Surrogate-model predictions

One Fe atom in an interstitial position paired with the Te_Si substitutional defect at nearest-neighbour distance in silicon was studied in ML-estimated HSE06, where its charge-neutral pair binding energy equals 0.43 eV.

The Si_N-W_B complex in h-BN (P63/mmc) was studied in estimated HSE06, where its fixed-charge binding energy for Si_N(0) + W_B(+1) → Si_N–W_B(+1) equals 3.13 eV.